Estimated by a model fitted to DFT

compound, functional, remark, result
rock salt-structured TiN(110)–Bi(0001) interface, ML-predicted r2SCAN+rVV10, "this method has passed no lab check, and failed one on pairs that react", ideal work of separation (W_sep) 1.02 J/m²
rock-salt HgPo(100) with a cubic Sc₃InN(100) overlayer, ML-predicted r2SCAN+rVV10, -, separation work 2.86 J/m²
SiC(112̄0) (4H type)–Nb(110) interface, ML-predicted r2SCAN+rVV10, this method failed its lab check, ideal work of separation (W_sep) 4.05 J/m²
tetragonal RbAlF₄(001) with a trigonal GeO₂(101̄1) overlayer, ML-predicted r2SCAN+rVV10, -, separation work 0.19 J/m²
TiO₂(110) (P4₂/mnm) with a trigonal HfS₂(0001) overlayer, ML-predicted r2SCAN+rVV10, -, separation work 0.28 J/m²
cubic CsCl(110) with a pyrite-type PtAs₂(100) overlayer, ML-predicted r2SCAN+rVV10, -, separation work 0.28 J/m²
monoclinic Te₂O₅(001) with a L12 VIr₃(110) overlayer, ML-predicted r2SCAN+rVV10, this method failed a lab check: work of separation, separation work 2.81 J/m²
tetragonal SnO₂(110) with a cubic FeNi₃(110) overlayer, ML-predicted r2SCAN+rVV10, this method failed a lab check: work of separation, separation work 1.94 J/m²
hexagonal Mg(101̄0) with a hexagonal Hf₅Si₃(101̄0) overlayer, ML-predicted r2SCAN+rVV10, -, separation work 2.47 J/m²
cubic YH₂(111) with a cubic Ir(110) overlayer, ML-predicted r2SCAN+rVV10, -, separation work 3.6 J/m²
orthorhombic SiSe₂(010) with a cubic BaSnO₃(110) overlayer, ML-predicted r2SCAN+rVV10, -, separation work 0.35 J/m²
hcp Os(0001) with a tetragonal ZrSiS(001) overlayer, ML-predicted r2SCAN+rVV10, -, separation work 2 J/m²
cubic GaP(111)A with a cubic ZnS(111)A overlayer, ML-predicted r2SCAN+rVV10, -, separation work 1.09 J/m²
Cmcm V2B3(010) on F-43m ZnS(110), ML-predicted r2SCAN+rVV10, this method failed a lab check: work of separation, separation work 1.96 J/m²
cubic La(111) with a rhombohedral NiS(112̄0) overlayer, ML-predicted r2SCAN+rVV10, -, separation work 3.35 J/m²
perovskite KMgH₃(100) with a cubic NaBr(100) overlayer, ML-predicted r2SCAN+rVV10, -, separation work 0.23 J/m²
orthorhombic ZrGe₂(010) with a C49 ZrSi₂(010) overlayer, ML-predicted r2SCAN+rVV10, -, separation work 4.15 J/m²
SiC(110) (F4̄3m) with a cubic ZnSe₂(110) overlayer, ML-predicted r2SCAN+rVV10, -, separation work 1.92 J/m²
orthorhombic SrCaSi(100) with a TaN(112̄0) (P6̄2m) overlayer, ML-predicted r2SCAN+rVV10, this method failed a lab check: work of separation, separation work 1.52 J/m²
hexagonal Tm(0001) with an orthorhombic NiSi(111) overlayer, ML-predicted r2SCAN+rVV10, -, separation work 3.95 J/m²
hexagonal GaS(0001) with a rutile RuO₂(100) overlayer, ML-predicted r2SCAN+rVV10, this method failed a lab check: work of separation, separation work 0.32 J/m²
trigonal HfSe₂(0001) with a kagome CoSn(101̄0) overlayer, ML-predicted r2SCAN+rVV10, this method failed a lab check: work of separation, separation work 0.86 J/m²
Pnma PtSi(100) on Fd-3m LaMg2(111), ML-predicted r2SCAN+rVV10, -, separation work 3.16 J/m²
SiC(100) (F4̄3m) with a hexagonal WN(101̄0) overlayer, ML-predicted r2SCAN+rVV10, this method failed a lab check: work of separation, separation work 2.86 J/m²
P3112 V6C5(0001) on Pmc21 ScAlN2(100) [wurtzite (11-20)], ML-predicted r2SCAN+rVV10, this method failed a lab check: work of separation, separation work 2.9 J/m²
Sb(0001) on C-ended Ti3AlC(001) (antiperovskite structure), ML-predicted r2SCAN+rVV10, "this method has passed no lab check, and failed one on pairs that react", ideal work of separation (W_sep) 1.2 J/m²
spinel ZnAl₂S₄(110) with a cubic K₂PdCl₆(110) overlayer, ML-predicted r2SCAN+rVV10, -, separation work 0.35 J/m²
Pm-3m YMg(100) on Pm-3m TiRu(100), ML-predicted r2SCAN+rVV10, -, separation work 3.68 J/m²
cubic TiNiSn(110) with a rhombohedral NaInSe₂(112̄0) overlayer, ML-predicted r2SCAN+rVV10, -, separation work 2.21 J/m²
hexagonal Ti₅Si₃(101̄0) with a cubic Ir(100) overlayer, ML-predicted r2SCAN+rVV10, -, separation work 6.11 J/m²
C(110) (diamond type)–CuAu(101) interface, ML-predicted r2SCAN+rVV10, this method failed its lab check, ideal work of separation (W_sep) 2.49 J/m²
orthorhombic BaMgF₄(010) with a fcc Al(110) overlayer, ML-predicted r2SCAN+rVV10, this method failed a lab check: work of separation, separation work 0.45 J/m²